Predictions of a model fitted to DFT for known or invented materials (not first-principles results):

With ML-r2SCAN, we obtain for Ba2TiCu2Sn2O7 [P21] (at 300 K) a monoisotopic lattice thermal conductivity of 1.21 W/m·K. Calculations on NbCoPd6Ir [Fmm2] with ML-r2SCAN yield a bulk elastic modulus of 210 GPa. Calculations on a (100)-oriented CaIr4C4 surface [I4/m] with an ML model of the study of adsorption in HSE06 (starting from r2SCAN's structures) yield an E_ads of CO (HSE06) of -1.59 eV. Calculations on amorphous CaSiBAlOx (Ca:Si:B:Al = 34:32:24:10) with ML-r2SCAN with HSE06's shift (remark: a learned potential made the glass; this method failed a lab check) yield an estimated E_Tauc of 6.58 eV. Calculations on a (012)-oriented Al2CTe surface [Pmma] with ML-r2SCAN yield a vacuum work function of 4.65 eV. With ML-r2SCAN, we obtain for Ca4IrGa [C2/c] a plasma energy ħω_p of 2.30 eV. Calculations on BaZr0.75Ti0.25O3/YIn0.5Lu0.5O3 on BiLuO3(001) with an ML model of a dielectric-dependent hybrid+SOC (remark: this method failed a lab check) yield a hole barrier from BaZr0.75Ti0.25O3 into YIn0.5Lu0.5O3 of -0.31 eV. Calculations on Ba2BeSi2O7 [P-421m] with ML-r2SCAN yield a direction-averaged phonon thermal conductivity of the isotopically pure crystal at 300 K from the Boltzmann transport equation with r2SCAN of 5.1 W/m·K. Calculations on In2Sc2MoS6 [R32] with ML-r2SCAN+rVV10 yield an elastic shear modulus of 23.2 GPa. With ML-r2SCAN+rVV10, we obtain for zinc telluride (110) [F-43m] with a germanium(100) [Fd-3m] overlayer (remark: this method failed a lab check) an ideal work of separation of 0.92 J m-2. Calculations on a (001)-oriented Zr3SiN surface [Cmcm] with ML-RPBE yield a CO adsorption energy (RPBE) of -2.75 eV. With ML-r2SCAN+rVV10 with HSE06 band edges, we obtain for ML antimony telluride on a Cu3Au(111) electrode (remark: this method failed a lab check) a φBn of -0.26 eV.